Surrogate-model predictions for real and hypothetical materials (not simulated directly)

We ran ML-r²SCAN with HSE06's shift on a-Al0.5Hf0.38Y0.12OxNy (N/(N+O) = 0.5) (remark: a learned potential made the glass; this method failed a lab check) and found that its predicted Tauc bandgap Eg is 3.7 eV.
We ran ML-r²SCAN with HSE06's shift on amorphous Ga67Cr25Al8 oxide (remark: a learned potential made the glass; this method failed a lab check) and found that its predicted Tauc bandgap Eg is 3.7 eV.
We ran ML-r²SCAN with HSE06's shift on amorphous 49HfO2–28ZrO2–23BaO (mol%) (remark: a learned potential made the glass; this method failed a lab check) and found that its predicted Tauc bandgap Eg is 5.4 eV.
When amorphous As18Si10Ge7S65 is calculated with ML-r²SCAN with HSE06's shift (remark: a learned potential made the glass; this method failed a lab check), the predicted Tauc bandgap Eg is 2.4 eV.
We ran ML-r²SCAN with HSE06's shift on amorphous S4Se68Si28 (remark: a learned potential made the glass; this method failed a lab check) and found that its predicted Tauc bandgap Eg is 2.1 eV.
When amorphous Al0.57Si0.43O1.401N0.209 is calculated with ML-r²SCAN with HSE06's shift (remark: a learned potential made the glass; this method failed a lab check), the predicted Tauc bandgap Eg is 5.7 eV.
We ran ML-r²SCAN with HSE06's shift on amorphous Ge28Se47La10S15 (remark: a learned potential made the glass; this method failed a lab check) and found that its predicted Tauc bandgap Eg is 1.8 eV.
When amorphous Ti45Ta40Si15 oxide is calculated with ML-r²SCAN with HSE06's shift (remark: a learned potential made the glass; this method failed a lab check), the predicted Tauc bandgap Eg is 4.3 eV.
We ran ML-r²SCAN with HSE06's shift on amorphous 75SiO2–13.1Ta2O5–11.9Ga2O3 (mol%) (remark: a learned potential made the glass; this method failed a lab check) and found that its predicted Tauc bandgap Eg is 5.3 eV.
We ran ML-r²SCAN with HSE06's shift on amorphous 82.4SiO2–9.9Nb2O5–7.7HfO2 (mol%) (remark: a learned potential made the glass; this method failed a lab check) and found that its predicted Tauc bandgap Eg is 4.9 eV.
We ran ML-r²SCAN with HSE06's shift on amorphous 71.4HfO2–19Al2O3–9.5SiO2 (mol%) (remark: a learned potential made the glass; this method failed a lab check) and found that its predicted Tauc bandgap Eg is 5.7 eV.
When amorphous 77.1Ta2O5–16.5SiO2–6.4Al2O3 (mol%) is calculated with ML-r²SCAN with HSE06's shift (remark: a learned potential made the glass; this method failed a lab check), the predicted Tauc bandgap Eg is 4.8 eV.
When amorphous 67.8SiO2–17P2O5–15.2WO3 (mol%) is calculated with ML-r²SCAN with HSE06's shift (remark: a learned potential made the glass; this method failed a lab check), the predicted Tauc bandgap Eg is 4.6 eV.
We ran ML-r²SCAN with HSE06's shift on amorphous As49Sb19Se32 (remark: a learned potential made the glass; this method failed a lab check) and found that its predicted Tauc bandgap Eg is 0.9 eV.
We ran ML-r²SCAN with HSE06's shift on amorphous 75.8ZnO–16.1Ta2O5–8.1Y2O3 (mol%) (remark: a learned potential made the glass; this method failed a lab check) and found that its predicted Tauc bandgap Eg is 4.1 eV.
We ran ML-r²SCAN with HSE06's shift on amorphous 55Al2O3–23.3HfO2–21.7SiO2 (mol%) (remark: a learned potential made the glass; this method failed a lab check) and found that its predicted Tauc bandgap Eg is 6.0 eV.
We ran ML-r²SCAN with HSE06's shift on amorphous Hf97As3 oxide (remark: a learned potential made the glass; this method failed a lab check) and found that its predicted Tauc bandgap Eg is 5.3 eV.
We ran ML-r²SCAN with HSE06's shift on amorphous S93Cu7 oxynitride with 60% N (remark: a learned potential made the glass; this method failed a lab check) and found that its predicted Tauc bandgap Eg is 3.2 eV.
When amorphous 73.4ZrO2–20.3La2O3–6.3Y2O3 (mol%) is calculated with ML-r²SCAN with HSE06's shift (remark: a learned potential made the glass; this method failed a lab check), the predicted Tauc bandgap Eg is 5.2 eV.
We ran ML-r²SCAN with HSE06's shift on amorphous Bi48Zr46Hf6 oxide (remark: a learned potential made the glass; this method failed a lab check) and found that its predicted Tauc bandgap Eg is 3.6 eV.
We ran ML-r²SCAN with HSE06's shift on amorphous Ag14In16Zr13S57 (remark: a learned potential made the glass; this method failed a lab check) and found that its predicted Tauc bandgap Eg is 1.9 eV.
We ran ML-r²SCAN with HSE06's shift on amorphous AlO0.846N0.436 (remark: a learned potential made the glass; this method failed a lab check) and found that its predicted Tauc bandgap Eg is 4.4 eV.
When amorphous Si50Na32Al18 oxide is calculated with ML-r²SCAN with HSE06's shift (remark: a learned potential made the glass; this method failed a lab check), the predicted Tauc bandgap Eg is 6.0 eV.
When amorphous 70.1HfO2–28.4BaO–1.5Nb2O5 (mol%) is calculated with ML-r²SCAN with HSE06's shift (remark: a learned potential made the glass; this method failed a lab check), the predicted Tauc bandgap Eg is 5.1 eV.
When amorphous Ge17Se57S26 is calculated with ML-r²SCAN with HSE06's shift (remark: a learned potential made the glass; this method failed a lab check), the predicted Tauc bandgap Eg is 1.9 eV.
When amorphous 40Al2O3–26.7Sc2O3–33.3SiO2 (mol%) is calculated with ML-r²SCAN with HSE06's shift (remark: a learned potential made the glass; this method failed a lab check), the predicted Tauc bandgap Eg is 6.0 eV.
We ran ML-r²SCAN with HSE06's shift on amorphous Zr0.81La0.19O1.582N0.216 (remark: a learned potential made the glass; this method failed a lab check) and found that its predicted Tauc bandgap Eg is 3.9 eV.
When amorphous P43Ge25Te15Sb17 is calculated with ML-r²SCAN with HSE06's shift (remark: a learned potential made the glass; this method failed a lab check), the predicted Tauc bandgap Eg is 0.4 eV.
We ran ML-r²SCAN with HSE06's shift on amorphous C23Se77 (remark: a learned potential made the glass; this method failed a lab check) and found that its predicted Tauc bandgap Eg is 1.8 eV.
When amorphous La54Te32P14 oxynitride with 8% N is calculated with ML-r²SCAN with HSE06's shift (remark: a learned potential made the glass; this method failed a lab check), the predicted Tauc bandgap Eg is 3.7 eV.
We ran ML-r²SCAN with HSE06's shift on amorphous Si0.75Ca0.25O0.462N0.858 (remark: a learned potential made the glass; this method failed a lab check) and found that its predicted Tauc bandgap Eg is 4.8 eV.
When amorphous Zn52Ge28Si13Ag7 oxide is calculated with ML-r²SCAN with HSE06's shift (remark: a learned potential made the glass; this method failed a lab check), the predicted Tauc bandgap Eg is 3.2 eV.